Properties predicted by machine learning for possibly hypothetical materials:

Calculations on Na$_{10}$Li$_{2}$ZrHg$_{2}$O$_{10}$ [No. 221] with ML-r2SCAN yield a predicted band gap of 1.47 eV.

With ML-r2SCAN+rVV10, we obtain for AuCuIn$_{2}$Te$_{4}$ [No. 55] (remark: without LO-TO splitting) a top zone-centre optical mode of 189 cm⁻¹.

Calculations on the (106) surface of GeNd2Se4 [I-42d] with ML-r2SCAN (remark: 4f levels left out) yield an IP of 5.03 eV.

Calculations on C$_{10}$H$_{13}$NaO$_{9}$ [No. 2] with ML-DD-r2SCANH with spin-orbit coupling yield a predicted band gap of 7.58 eV.

Calculations on Tl$_{5}$MnZrTaO$_{5}$F$_{6}$ [No. 75] with ML-PBEsol+U yield an ion-clamped dielectric constant of 4.81.

With ML-r2SCAN, we obtain for CsTlRuF$_{6}$ [No. 44] a ΔH$_{f}$ of -2.30 eV per atom.

With ML-r2SCAN, we obtain for V$_{5}$Ta$_{2}$Al [No. 2] a modulus of rigidity of 61 GPa.

Calculations on a WNi$_{4}$/4H-SiC(0001) Schottky contact with ML-r2SCAN with HSE06 band edges (remark: this method failed a lab check) yield an n-type Schottky barrier height of 1.52 eV.

Calculations on LiSrB$_{9}$O$_{15}$ [No. 161] with ML-r2SCAN yield an effective mass of a hole (m*$_{h}$) of 15.4 m_e.

With ML-r2SCAN+rVV10, we obtain for Fr2VSe2S [C2/m] an effective mass of a hole (m*$_{h}$) of 6.9 m_e.

Calculations on amorphous Hf45As43Zn12 oxide with ML-r2SCAN+rVV10 (remark: a learned potential made the glass) yield a mass density of 6.56 g/cm3.

With ML-r2SCAN, we obtain for Co$_{3}$SiAs$_{3}$Pd$_{6}$S$_{8}$ [No. 86] a ΔH$_{f}$ of -0.46 eV per atom.

With ML-r2SCAN+rVV10, we obtain for a-TiO$_{2}$-BaO-Nb$_{2}$O$_{5}$ (molar ratio 67:23.1:9.9) (remark: a learned potential made the glass) an E of 84 GPa.

Calculations on a-Ti$_{63}$H$_{37}$ (mass density 2.788 g cm⁻³) with ML-r2SCAN+rVV10 (remark: a learned potential made the glass) yield a ΔE$_{form}$ of -0.06 eV per atom.

Calculations on V$_{5}$Cr$_{4}$Ru [No. 123] with ML-r2SCAN yield a plasma frequency ω$_{p}$ of 4.76 eV.

With ML-r2SCAN+rVV10, we obtain for a-B$_{0.56}$Al$_{0.44}$O$_{0.46}$N$_{0.69}$ (remark: a learned potential made the glass) an E of 149 GPa.